Estimates for ideal, clean interfaces

Calculations on tetragonal TaAs(101) covered by cubic VH2(111) with ML-estimated r2SCAN+rVV10 yield a work of separation of 2.31 J/m².
Calculations on hexagonal Pd2Si(0001) covered by body-centered tetragonal In(110) with ML-estimated r2SCAN+rVV10 yield a work of separation of 2.2 J/m².
With ML-estimated r2SCAN+rVV10, we obtain for orthorhombic CuSbS2(001) covered by orthorhombic SiS2(110) a work of separation of 0.22 J/m².
With ML-estimated r2SCAN+rVV10, we obtain for tetragonal MoSi2(101) covered by hexagonal WB2(10-12) a work of separation of 3.17 J/m².
With ML-estimated r2SCAN+rVV10, we obtain for monoclinic InNbO4(010) covered by bcc Mo(110) (remark: this method failed a lab check: work of separation) a work of separation of 2.31 J/m².
Calculations on orthorhombic BiTi8O7(010) covered by cubic ScPd3(100) with ML-estimated r2SCAN+rVV10 yield a work of separation of 2.62 J/m².
Calculations on AlB2-type YSi2(10-10) covered by rhombohedral LiPb(11-20) with ML-estimated r2SCAN+rVV10 yield a work of separation of 1 J/m².
With ML-estimated r2SCAN+rVV10, we obtain for orthorhombic Sc2Te3(001) covered by tetragonal BaTiO3(110) a work of separation of 1.26 J/m².
With ML-estimated r2SCAN+rVV10, we obtain for orthorhombic Sr3Sn2O7(100) covered by orthorhombic CoAsS(010) a work of separation of 0.66 J/m².
With ML-estimated r2SCAN+rVV10, we obtain for orthorhombic GdAlO3(001) covered by cubic Si(110) a work of separation of 2.1 J/m².
With ML-estimated r2SCAN+rVV10, we obtain for body-centered tetragonal In(110) covered by orthorhombic Cu2GeTe3(010) a work of separation of 0.67 J/m².
With ML-estimated r2SCAN+rVV10, we obtain for P63/mmc AlTi4N3(0001) on Fm-3m ZrB12(111) a work of separation of 8.32 J/m².
Calculations on Pm-3m HfIr3(100) on P-3m1 La2O2S(01-11) with ML-estimated r2SCAN+rVV10 (remark: this method failed a lab check: work of separation) yield a work of separation of 1.92 J/m².
With ML-estimated r2SCAN+rVV10, we obtain for Fm-3m Ir(100) on Pm-3m ErMg(111) a work of separation of 4.69 J/m².
With ML-estimated r2SCAN+rVV10, we obtain for hexagonal TiB2(10-11) covered by perovskite Ti3AlN(110) a work of separation of 4.55 J/m².
Calculations on orthorhombic RbO(001) covered by tetragonal Co2B(101) with ML-estimated r2SCAN+rVV10 (remark: this method failed a lab check: work of separation) yield a work of separation of 0.44 J/m².
Calculations on Pm-3m ErMg(110) on Ia-3 Ho2O3(110) with ML-estimated r2SCAN+rVV10 (remark: this method failed a lab check: work of separation) yield a work of separation of 2.36 J/m².
With ML-estimated r2SCAN+rVV10, we obtain for orthorhombic Zr2Se(100) covered by fcc Cu(100) a work of separation of 2.1 J/m².
Calculations on Ce(111) on top of MgF2(100) (rutile type) with ML-estimated r2SCAN+rVV10 (remark: this method failed a lab check: a work of adhesion's change between two substrates) yield a work of separation of 0.64 J/m².
With ML-estimated r2SCAN+rVV10, we obtain for cubic ThN(100) covered by orthorhombic NiGe(001) a work of separation of 2.19 J/m².
With ML-estimated r2SCAN+rVV10, we obtain for hexagonal CaAgAs(10-10) covered by tetragonal CuAl2(110) (remark: this method failed a lab check: work of separation) a work of separation of 1.89 J/m².
Calculations on cubic FeNi3(100) covered by cubic Ir(111) with ML-estimated r2SCAN+rVV10 yield a work of separation of 5.32 J/m².
Calculations on Ce(111) on top of TiSi2(001) (C49 structure) with ML-estimated r2SCAN+rVV10 (remark: this method has passed no lab check, and failed one on pairs that react) yield a work of separation of 2.73 J/m².
Calculations on trigonal PtSe2(0001) covered by delafossite PtCoO2(01-12) with ML-estimated r2SCAN+rVV10 yield a work of separation of 1.06 J/m².
With ML-estimated r2SCAN+rVV10, we obtain for P4/mmm TaRu(111) on P-3c1 Mg4Nb2O9(0001) (remark: this method failed a lab check: work of separation) a work of separation of 1.84 J/m².
With ML-estimated r2SCAN+rVV10, we obtain for monoclinic CuAl(11-2) covered by fcc Au(110) a work of separation of 2.87 J/m².
Calculations on Fm-3m YB12(111) on P63/mmc Os(0001) with ML-estimated r2SCAN+rVV10 yield a work of separation of 6.32 J/m².
Calculations on orthorhombic NiGe(001) covered by fluorite-type PtIn2(110) with ML-estimated r2SCAN+rVV10 yield a work of separation of 1.89 J/m².
With ML-estimated r2SCAN+rVV10, we obtain for cubic InP(111)A covered by hexagonal Mo2GaC(0001) (remark: this method failed a lab check: work of separation) a work of separation of 3.44 J/m².
Calculations on half-Heusler YNiSb(100) covered by hcp Lu(10-11) with ML-estimated r2SCAN+rVV10 (remark: this method failed a lab check: work of separation) yield a work of separation of 2.5 J/m².
With ML-estimated r2SCAN+rVV10, we obtain for I4/mcm Zr2Ni(110) on P-3m1 TiSe2(0001) a work of separation of 2.44 J/m².
With ML-estimated r2SCAN+rVV10, we obtain for cubic LaTe(100) covered by L12 ScRh3(111) a work of separation of 2.39 J/m².